Estimates, from a fitted model

Columns: ML-estimated volume per atom [Å^3]; ML-estimated elastic modulus [gigapascals]; ML-estimated formation enthalpy per atom [eV atom⁻¹]; ML-estimated hardness H [GPa]; ML-estimated heat conductivity [W/(cm K)]
SnH5CBr1.4I1.6N2, 19.32 13.9 -0.33 1.02 0.0108
CeAu2Sn2, 23.4 77 -0.59 2.41 0.157
Gd2Co0.99Cu0.01Ga3, 19.46 122 -0.63 4.59 0.0490
KBaCO3F, 16.95 51 -2.6 2.23 0.0137
CsTe7Mo3, 30.0 40.5 -0.42 2.13 0.0142
Ba5Er8Be4O21, 13.28 179 -3.5 8.6 0.0192
In4SnTe4, 32.5 38.6 -0.37 1.59 0.0062
K2Al2Si3H4O12, 11.95 77 -2.6 5.1 0.0213
EuO4RbTi, 15.02 118 -3.2 6.4 0.0296
CoFeH4O2F5, 10.13 58 -1.8 2.62 0.0210
HoTe2FO5, 14.80 72 -2.2 3.87 0.0118
Cs3SbF6, 23.5 20.1 -2.7 1.13 0.00493
NdSi4H24N8Cl3O8, 10.52 37.5 -1.2 1.44 0.0166
Sr2AlB4 [I4/mmm], 16.09 153 -0.30 10.9 0.088
Nd5.76Ce0.24Mg23C, 25.2 55 -0.15 2.01 0.0442
Y3PPb2O9, 14.44 117 -2.9 5.5 0.0138
K6Zr2HgF16, 16.24 37.6 -3.3 1.26 0.0082
CoH5C3BrO5, 11.46 29.4 -0.8 2.15 0.0174
GaAgClF7, 14.36 30.3 -1.6 1.60 0.0079
Zn2GeCl6, 26.1 22.4 -1.2 0.92 0.0096
CsMgH3 [Pnma], 18.35 34.8 -0.34 2.22 0.0271
La5P4 [Pnma], 26.6 94 -1.6 4.47 0.0287
Ca2Fe(OH)6, 8.94 73 -1.7 2.88 0.0259
K3YbGe2O7, 15.89 86 -2.4 5.1 0.0273